* C12H14Cl4N2O2Te (space group No. 1): ML-r²SCAN+rVV10 hole eff. mass 7.3 m_0
* O7Po2Se (space group No. 31), hydrogen interstitial defect: ML-DFT-HSE06 (remark: further charges may be stable) (0/-1) thermodynamic transition level above the valence band edge 2.57 eV
* Ba3CuSr(100) slab (space group No. 11): ML-DFT-r2SCAN surface energy σ 0.31 J/m2
* CdLi2SiTe4 (space group No. 82): ML-r²SCAN+rVV10 directionally averaged lattice thermal conductivity κl at 300 K for a monoisotopic composition (Peierls–Boltzmann equation, r2SCAN) 2.77 W/(m·K)
* Ga5NaTe8(001) slab (space group No. 111): ML-r²SCAN+rVV10 ionization potential (IP) 3.48 eV
* AsCuLiO4 (space group No. 2): ML-r²SCAN+U shear modulus 36.1 GPa
* AgSi2Y2 (space group No. 127): ML-DFT-r2SCAN bulk modulus 89 GPa
* O40S7Sb16Ti(011) slab (space group No. 1): ML-DFT-r2SCAN surface energy σ 0.28 J/m2
* amorphous C:H (20 at.% H, ρ = 1.914 g/cm³): ML-r²SCAN+rVV10 (remark: a learned potential made the glass) Young's modulus E 171 GPa
* amorphous hafnium boron aluminum oxide (B/(Hf+B+Al) = 0.27, Al/(Hf+B+Al) = 0.11): ML-DFT-r2SCAN (remark: a learned potential made the glass) ε(0) 13.7
* Pnma Sb2Se3(101) on P42/mnm SnO2(100), fit 4: ML-r²SCAN+rVV10 with HSE06 band edges valence band offset (film relative to the substrate) 2.66 eV
* Cl10GaKRb2 (space group No. 199): ML-r²SCAN+rVV10 hole eff. mass 12.7 m_0